Machine-learning estimates, not calculations

crystal  functional  remark  work of separation [J/m²]
film of Fm$\bar{3}$m Rh(100) on Fd$\bar{3}$m Si(110)  ML-predicted r2SCAN+rVV10  this method failed a lab check: work of separation  5.4
Fm-3m Ir(110) on Cmce Ba5Sb4(201)  ML-predicted r2SCAN+rVV10  this method failed a lab check: work of separation  2.7
film of Fddd TiGe$_2$(111) on Fddd TiSi$_2$(010)  ML-predicted r2SCAN+rVV10  -  2.8
film of Cmcm HfGe$_2$(010) on Im$\bar{3}$m Mo(100)  ML-predicted r2SCAN+rVV10  -  4.1
film of R$\bar{3}$m Bi(0001) on Pm$\bar{3}$m TmMg(100)  ML-predicted r2SCAN+rVV10  -  1.9
film of I4/mmm In(110) on Fm$\bar{3}$m Pt(100)  ML-predicted r2SCAN+rVV10  -  3.8
film of I4$_1$/amd Sn(101) on Cmcm NbB(010)  ML-predicted r2SCAN+rVV10  -  3.3
film of P2$_1$/c MoO$_2$(010) on R3m NiS(10$\bar{1}$1)  ML-predicted r2SCAN+rVV10  -  1.6